Surrogate-model predictions

ML-HSE06 predicts that scandium incorporated on the hafnium sublattice complexed with silicon incorporated on the hafnium sublattice (Sc_Hf–Si_Hf) in monoclinic HfO₂ (remark: shallow levels aren't counted) has an ε(0/-1) − E_v of 0.98 eV.